Estimates for ideal, clean interfaces

Calculations on the monoclinic ZrTe$_3$(001)/pyrite-type CuS$_2$(100) interface with ML-r²SCAN+rVV10 yield a W$_{sep}$ of 0.3 J m-2.
Calculations on the tetragonal V$_8$N(110)/body-centered tetragonal In(101) interface with ML-r²SCAN+rVV10 yield a W$_{sep}$ of 2.9 J m-2.
With ML-r²SCAN+rVV10, we obtain for the L10 MnPt(101)/cubic ZrIr$_3$(100) interface a W$_{sep}$ of 4.7 J m-2.
With ML-r²SCAN+rVV10, we obtain for the M-LiTa$_3$O$_8$(110)/rock-salt TbN(100) interface a W$_{sep}$ of 1 J m-2.
Calculations on the interface between CoAl(110) and ZrSi$_2$(001) with ML-r²SCAN+rVV10 (remark: this method has passed no lab check, and failed one on pairs that react) yield a W$_{sep}$ of 3.1 J m-2.
Calculations on R-3c Fe2O3(01-12) on Pnma Ca2SiO4(010) with ML-r²SCAN+rVV10 yield a W$_{sep}$ of 1.5 J m-2.
Calculations on the tetragonal Ba$_4$Sb$_2$O(101)/rhombohedral Al$_2$O$_3$(01$\bar{1}$2) interface with ML-r²SCAN+rVV10 yield a W$_{sep}$ of 1.1 J m-2.
With ML-r²SCAN+rVV10, we obtain for the tetragonal CoPt(100)/orthorhombic Ag$_3$Sn(100) interface a W$_{sep}$ of 3 J m-2.
Calculations on the hexagonal CuS(0001)/tetragonal MnGa(001) interface with ML-r²SCAN+rVV10 yield a W$_{sep}$ of 3.3 J m-2.
With ML-r²SCAN+rVV10, we obtain for the orthorhombic MgSiN$_2$(100)/tetragonal Ca$_2$ZnN$_2$(110) interface a W$_{sep}$ of 1.2 J m-2.
Calculations on Pmmm KAuO2(010) on P-4m2 InGaAs2(100) [zincblende (110)] with ML-r²SCAN+rVV10 yield a W$_{sep}$ of 0.3 J m-2.
With ML-r²SCAN+rVV10, we obtain for the orthorhombic BaZnOS(010)/cubic Rb$_2$O(111) interface a W$_{sep}$ of 0.3 J m-2.
Calculations on the trigonal Ta$_2$C(10$\bar{1}$0)/rock-salt SrPo(100) interface with ML-r²SCAN+rVV10 (remark: this method failed a lab check: work of separation) yield a W$_{sep}$ of 1.8 J m-2.
Calculations on the tetragonal Nb$_3$Si$_2$(110)/hexagonal La$_{10}$Si$_8$O$_3$(10$\bar{1}$0) interface with ML-r²SCAN+rVV10 yield a W$_{sep}$ of 3 J m-2.
Calculations on Pnma Pt3Ge2(100) on Cmcm AgCuS(001) with ML-r²SCAN+rVV10 (remark: this method failed a lab check: work of separation) yield a W$_{sep}$ of 2.1 J m-2.
Calculations on P63/mmc Ta2GaC(0001) on Im-3m Cr(100) with ML-r²SCAN+rVV10 yield a W$_{sep}$ of 4 J m-2.